Approximate values from a learned model.

When Ru3Pd on amorphous HfO2 is calculated with ML-DFT (r2SCAN) (remark: a learned potential made the glass; this method failed a lab check), the effective work function is 4.47 eV.